Surrogate-model predictions

ML-estimated r2SCAN+rVV10 predicts that P63/mcm Y5Si3(10-10) on I41md NbAs(101) has a work of separation of 2.78 J/m².
ML-estimated r2SCAN+rVV10 gives Si(100) with a Mo2N(001) overlayer (remark: this method failed a lab check: work of separation) a work of separation of 2.9 J/m².
ML-estimated r2SCAN+rVV10 predicts that HfMo2(100) with a TaN(10-11) [P-6m2] overlayer has a work of separation of 4.52 J/m².
ML-estimated r2SCAN+rVV10 gives La2O2Te(102) with a V(110) overlayer (remark: this method failed a lab check: work of separation) a work of separation of 1.55 J/m².